Machine-learning estimates, not calculations

ZrTe2(0001) (P-3m1) on top of BaTe(100) (Fm-3m) | ML-predicted r2SCAN+rVV10 (remark: this method failed a lab check: work of separation) | work of separation: 0.37 J/m²
Cd(0001) deposited on YB2(10−11) | ML-predicted r2SCAN+rVV10 (remark: this method has passed no lab check, and failed one on pairs that react) | work of separation: 1.67 J/m²
Al(111) (Fm-3m) on top of CaPdF6(01-12) (R-3) | ML-predicted r2SCAN+rVV10 (remark: this method failed a lab check: work of separation) | work of separation: 4.6 J/m²
Tl(0001) (P6_3/mmc) on top of Al2O3(0001) (R-3c) | ML-predicted r2SCAN+rVV10 (remark: this method failed a lab check: work of separation) | work of separation: 0.83 J/m²
YNi2(111) (Fd-3m) on top of SnSb2Te4(0001) (R-3m) | ML-predicted r2SCAN+rVV10 (remark: this method failed a lab check: work of separation) | work of separation: 1.98 J/m²
Fm-3m Ca(111) on Cmcm DyCl3(001) | ML-predicted r2SCAN+rVV10 (remark: this method failed a lab check: work of separation) | work of separation: 1.42 J/m²
MgB4(101) (Pnma) on top of Na2Te(111) (Fm-3m) | ML-predicted r2SCAN+rVV10 | work of separation: 0.71 J/m²
Pt2Si(101) (I4/mmm) on top of Au2O3(010) (Fdd2) | ML-predicted r2SCAN+rVV10 (remark: this method failed a lab check: work of separation) | work of separation: 2.3 J/m²
NaRhO2(10-14) (R-3m) on top of InAs(110) (F-43m) | ML-predicted r2SCAN+rVV10 | work of separation: 1.18 J/m²
RbDyO2(0001) (R-3m) on top of Pb3O4(110) (Pbam) | ML-predicted r2SCAN+rVV10 | work of separation: 0.71 J/m²
Ta2GaC(0001) (P6_3/mmc) on top of ZrGe(001) (Pnma) | ML-predicted r2SCAN+rVV10 | work of separation: 3.87 J/m²
I-42d CuBSe2(101) on Pnma SrCaSi(001) | ML-predicted r2SCAN+rVV10 | work of separation: 1.58 J/m²
Fd-3m Ge(111) on C2/m In2Ge2O7(110) | ML-predicted r2SCAN+rVV10 | work of separation: 1.42 J/m²
TiAl(101) (P4/mmm) on top of Ga(001) (Cmce) | ML-predicted r2SCAN+rVV10 | work of separation: 2.59 J/m²
SrPd2(111) (Fd-3m) on top of Ti4O5(001) (I4/m) | ML-predicted r2SCAN+rVV10 | work of separation: 1.52 J/m²
MoO2(100) (P2_1/c) on top of SrCaGe(001) (Pnma) | ML-predicted r2SCAN+rVV10 (remark: this method failed a lab check: work of separation) | work of separation: 1.23 J/m²
Ni2Si(101) (Pnma) on top of Ti(10-10) (P6_3/mmc) | ML-predicted r2SCAN+rVV10 | work of separation: 4.65 J/m²
Pb(001) deposited on KMgF3(110) | ML-predicted r2SCAN+rVV10 (remark: this method failed a lab check: a work of adhesion's change between two substrates) | work of separation: 0.31 J/m²
TiSi2(021) (Cmcm) on top of CdSe(11-20) (P6_3mc) | ML-predicted r2SCAN+rVV10 (remark: this method failed a lab check: work of separation) | work of separation: 0.8 J/m²
F-43m TiNiSn(110) on Pa-3 RuSe2(100) | ML-predicted r2SCAN+rVV10 | work of separation: 2.43 J/m²
P63/mmc Li3As(0001) on P63mc ZnS(10-10) [4H polytype] | ML-predicted r2SCAN+rVV10 | work of separation: 0.71 J/m²
I4/mmm In(001) on C2/m Nb6C5(021) | ML-predicted r2SCAN+rVV10 | work of separation: 1.98 J/m²
Im-3m V(111) on P42/nmc ZrO2(101) | ML-predicted r2SCAN+rVV10 (remark: this method failed a lab check: work of separation) | work of separation: 2.38 J/m²
W(110) (Im-3m) on top of Nd2O2Se(0001) (P-3m1) | ML-predicted r2SCAN+rVV10 (remark: this method failed a lab check: work of separation) | work of separation: 1.72 J/m²
Ta3S2(010) (Aem2) on top of ZrW2(100) (Fd-3m) | ML-predicted r2SCAN+rVV10 | work of separation: 2.25 J/m²
MgMoO4(110) (C2/m) on top of BeO(10-10) (P6_3mc) | ML-predicted r2SCAN+rVV10 | work of separation: 0.72 J/m²
HfZrO4(102) (P2_1) [ferroelectric hafnia (210)] on top of CsS(011) (Immm) | ML-predicted r2SCAN+rVV10 | work of separation: 1.02 J/m²
TmAu(111) (Pm-3m) on top of Nb4AlC3(0001) (P6_3/mmc) | ML-predicted r2SCAN+rVV10 | work of separation: 3.2 J/m²
YbIn(110) (Pm-3m) on top of LaAlO3(10-14) (R-3c) | ML-predicted r2SCAN+rVV10 (remark: this method failed a lab check: work of separation) | work of separation: 1.7 J/m²
IrO2(100) (P4_2/mnm) on top of BN(110) (F-43m) | ML-predicted r2SCAN+rVV10 (remark: this method failed a lab check: work of separation) | work of separation: 1.32 J/m²
Sr2NI(10-14) (R-3m) on top of KCl(110) (Fm-3m) | ML-predicted r2SCAN+rVV10 | work of separation: 0.36 J/m²
ZnWO4(010) (P2/c) on top of ScAlO3(100) (Pnma) | ML-predicted r2SCAN+rVV10 | work of separation: 1.3 J/m²